Properties predicted by machine learning for known or invented materials.

a-P38Te35In27 was studied in ML-r2SCAN with HSE06's shift (remark: a learned potential made the glass; this method failed a lab check), where its estimated Tauc gap equals 0.78 eV.
a-Si38Ge62 was studied in ML-r2SCAN with HSE06's shift (remark: a learned potential made the glass; this method failed a lab check), where its estimated Tauc gap equals 0.86 eV.